ML-r²SCAN+rVV10 gives Fe2Au5As3 in I4/mmm a bulk modulus K of 112 GPa. ML-DFT (r2SCAN) gives LiB2C5N in P-1 a bulk modulus K of 119 GPa.